| compound | symmetry | theory | work function [eV] |
|---|---|---|---|
| Pt₂W₃(211) surface | Pbam, orthorhombic | ML-DFT-r2SCAN | 4.81 |
| VCo₄Zn₃(110) surface | I4/mmm, tetragonal | ML-DFT-r2SCAN | 4.62 |
| KCu₂S₃(010) surface | Cmcm, orthorhombic | ML-r²SCAN+rVV10 | 3.17 |
| Zr₂SiAsS₂(001) surface | P4̄m2, tetragonal | ML-DFT-r2SCAN | 4.58 |